Q: What does ML-r²SCAN give for Ag3Sb (Pmmn, No. 59)?
A: The widest phonon gap is 0 cm-1.

Task: estimate the ML-r²SCAN+rVV10 result for SrBa2Te3 (P-3m1, No. 164).
Answer: vibrational free energy (600 K) -252 meV/atom

Q: What does ML-r²SCAN give for Hf2NiGa (P4/mmm)?
A: The width of hyperbolic range is 0.00 eV.

Task: estimate the ML-r²SCAN+rVV10 and r²SCAN result for Fe2S3 (Cm, No. 8).
Answer: hole polaron mass 1.7 m_e

Task: estimate the ML-r²SCAN+rVV10 result for GaAgZn2Te5 (Cmc2_1, No. 36).
Answer: cohesive energy 2.8 eV/atom

Task: estimate the ML-r²SCAN result for BaCaRh2 (Amm2).
Answer: density 6.0 g/cm³

Q: What does ML-r²SCAN give for Ag5SeP5 (C2/m, No. 12)?
A: The reflectance (550 nm) is 38 %.

Q: What does ML-r²SCAN give for a neutral S vacancy in Y3S4 (I-43d)?
A: The change of the net moment by a vacancy is 0.00 μB.

Q: What does ML-r²SCAN+rVV10 shifted to the HSE06 gap give for YCsSb2Se4S3 (C2, No. 5)?
A: The refractive index at long wavelengths is 2.6.

Q: What does ML-r²SCAN give for Zn4PtSc (Pmma, No. 51)?
A: The unscreened plasma energy of free electrons is 4.3 eV.

Task: estimate the ML-r²SCAN result for CoLaSb3 (Pbcm, No. 57).
Answer: density 7.5 g/cm³

Q: What does ML-r²SCAN+rVV10 give for K2OsI4Cl2 (P21/c)?
A: The electron density of states mass is 8 m_e.